Learned estimates of DFT results for real and hypothetical materials.

| crystal | symmetry | system | method | ionization energy [eV] |
|---|---|---|---|---|
| orthorhombic MoRuS₄(010) | Amm2, no. 38 | from the bulk band edges | ML-HSE06 | 5.84 |
| monoclinic AlLaGe₂O₇(010) | P2₁/c, no. 14 | from the bulk band edges | ML-HSE06 | 8.30 |